Neural-network predictions for possibly hypothetical materials.

With ML-r2SCAN with HSE06 band edges, we obtain for Cd_{Zn} in MgZn6Cd2P6O24 [P2_1/c] (at the allowed chemical potentials that minimize its formation energy) (remark: further charges may be stable) an energy of defect formation with the Fermi level at the gap centre of 0.33 eV.
With ML-DFT-r2SCAN, we obtain for the dilute limit of Ge doping in fcc Pd an enthalpy of solution from the pure element of -1.45 eV.
With ML-DFT-r2SCAN, we obtain for the (0001) V2Os7C surface [P-6m2] a γ_surf of 2.85 J m-2.
Calculations on the TiO2(100) (P4_2/mnm)/CdTe(110) (F-43m) heterojunction with ML-r2SCAN+rVV10 with HSE06 band edges yield a valence band offset Ev(TiO2) − Ev(CdTe) of -2.59 eV.
With ML-r2SCAN+rVV10, we obtain for ZrInNi2P [Cmce] a ΔEf of -0.71 eV/atom.
With ML-DFT-r2SCAN, we obtain for ZrMnFe6IrPd [Imm2] a ΔEf of -0.15 eV/atom.
Calculations on SrZn(O2)2 [C2] (at 300 K) with ML-DFT-r2SCAN yield a monoisotopic lattice thermal conductivity of 3.12 W/m-K.
Calculations on the Ru(10-10) (P6_3/mmc)/Sb2Se3(100) (Pnma) interface with ML-r2SCAN+rVV10 with HSE06 band edges (remark: this method failed a lab check) yield an electron Schottky barrier of 0.80 eV.
With ML-r2SCAN+rVV10, we obtain for amorphous Al21.8B10.2La6.4Si4.3O39.5N17.8 (remark: a learned potential made the glass) a density ρ of 3.57 g/cc.
With ML-DFT-r2SCAN, we obtain for Rb2BaNa4Zn3O7 [Pmm2] a hole effective mass mp* of 3.5 mₑ.
With ML-r2SCAN+rVV10, we obtain for Vac_{C} (q = 0) in C6H4CdN4S2 [P2_1/m] (C-rich limit) a formation enthalpy of 0.40 eV.
With ML-r2SCAN+rVV10, we obtain for Y2AlBi6 [C2/m] an intraband plasma frequency of 3.60 eV.